Neural-network predictions.

crystal  space group  system  method  remark  result
tetragonal AsCa₂Mo₂O₁₂Y  I4₁/a  -  ML-r2SCAN  -  hole mass 7.4 m_e
rhombohedral CaPd₈Sc₃ (112̄0) surface  R3m  -  ML-r2SCAN  -  surface energy 1.42 J/m2
tetragonal CuGaGeTe₄  I4̄  Pt incorporated on the Ge sublattice, in the growth limit that most favours this defect  ML-r²SCAN with HSE06 band edges  further charges may be stable  formation energy with Fermi level in mid gap 1.73 eV
amorphous In85Hf12Mo3 oxide  -  -  ML-r²SCAN+rVV10  a learned potential made the glass  density 7.21 g/cm³
hexagonal CGaV₂  P6₃/mmc  -  ML-r2SCAN  -  bulk modulus 189 GPa
InAs0.75Sb0.25/Al0.0625Ga0.9375Sb on Al0.1875Ga0.8125Sb(001)  -  -  ML-HSE06 + spin-orbit coupling  this method failed a lab check  hole barrier from the first layer into the second -0.28 eV
orthorhombic GeNb₃Te  Cmcm  neutral missing Te atom, in the tellurium-rich limit  ML-r2SCAN  -  formation energy 2.68 eV
Ta5O5Mo2  C2/m  (40-1) surface  ML-r2SCAN  -  surface energy 1.78 J/m2
monoclinic ordered Sr₀.₂Ca₀.₈O  C2/m  Li incorporated on the Ca sublattice  ML-r²SCAN with HSE06 band edges  further charges may be stable  transition level above valence band (0/-1) 0.93 eV
β-Al0.5In0.25Ga1.25O3/β-Al1.5Ga0.5O3 on β-Al0.25In0.25Ga1.5O3(001)  -  -  an ML model of a dielectric-dependent hybrid + spin-orbit coupling  this method failed a lab check  hole barrier from the first layer into the second 0.34 eV
amorphous Ga₂O₃-Al₂O₃ (molar ratio 64:36)  -  -  an ML model of a learned potential  -  density 3.85 g/cm³
β-(AlₓGa₁₋ₓ)₂O₃ (x = 0.375)/β-Al₀.₅In₀.₂₅Ga₁.₂₅O₃ heterostructure, (001) orientation, at the in-plane lattice constant of β-Al₀.₂₅Ga₁.₇₅O₃  -  -  an ML model of a dielectric-dependent hybrid + spin-orbit coupling  this method failed a lab check  electron barrier from the first layer into the second -0.47 eV
Sb₂Te₃ monolayer in contact with WSi₂(110)  -  -  ML-r²SCAN+rVV10  -  unrelaxed work of separation 1.38 J/m²
monoclinic N₃Sc₃Ti (111̄) surface  Cm  -  ML-PBEsol  -  surface energy 1.79 J/m2
ZrSe₂ monolayer in contact with Ir(100)  -  -  ML-r²SCAN+rVV10  -  unrelaxed work of separation 1.80 J/m²
Si0.46875Ge0.46875Sn0.0625/Si0.90625Sn0.09375 on Si0.46875Ge0.53125(110)  -  -  ML-HSE06 + spin-orbit coupling  this method failed a lab check  electron barrier from the first layer into the second -0.18 eV
Pb₃Ni/ZrO₂ gate stack  -  -  ML-r2SCAN  a learned potential made the glass; this method failed a lab check  effective work function 4.17 eV
tetragonal O₈ThZr₃  P4̄2m  -  ML-r2SCAN  -  mean lattice thermal conductivity with one isotope of each element at 300 K by the Boltzmann equation in r2SCAN 2.71 W/(m K)
Sn₃Co/HfSiO₄ gate stack  -  -  ML-r2SCAN  a learned potential made the glass; this method failed a lab check  effective work function 4.46 eV
amorphous Al53Sr40Ta7 oxide  -  -  ML-r²SCAN+rVV10  a learned potential made the glass  density 4.09 g/cm³
Al0.3125Ga0.6875N/ZnO on ZnO(0001)  -  -  ML-HSE06 + spin-orbit coupling  this method failed a lab check  electron barrier from the first layer into the second -0.68 eV
LiCuAl2Te4  I-42m  -  ML-HSE06  -  estimated band gap 1.96 eV
hexagonal N₆Sc₇Tl₂ (101̄0) surface  P6₃/mmc  -  ML-r²SCAN+rVV10  -  work function 3.12 eV
MgPd–GaN(0001) interface  -  -  ML-r²SCAN with HSE06 band edges  this method failed a lab check  electron barrier 1.21 eV
orthorhombic CoLiO₅SrV  P2₁2₁2₁  -  ML-r²SCAN+U  -  estimated band gap 2.77 eV
triclinic Cs₄O₈P₂Pd  P1̄  -  ML-r2SCAN  -  estimated band gap 2.47 eV
amorphous Al95W5 oxynitride with 85% N  -  -  ML-r²SCAN+rVV10  a learned potential made the glass  Young's modulus 226 GPa
Rb2PbBi2  C2/m  -  ML-r²SCAN+rVV10  -  formation energy -0.40 eV/atom
amorphous Ga₆Ge₁₅Se₃₉S₄₀ (at.%)  -  -  ML-HSE06  a learned potential made the glass  estimated gap without tail states 2.42 eV
LaYO₃/LaₓY₁₋ₓScO₃ (x = 0.5) heterostructure, (001) orientation, at the in-plane lattice constant of Ba₀.₅Sr₀.₅HfO₃  -  -  an ML model of a dielectric-dependent hybrid + spin-orbit coupling  this method failed a lab check  electron barrier from the first layer into the second -0.72 eV
Ca7ZrN6  Ibam  -  ML-r2SCAN  -  estimated band gap 1.65 eV
monoclinic Pt₃Si₂Y (100) surface  C2/m  -  ML-r2SCAN  -  work function 3.98 eV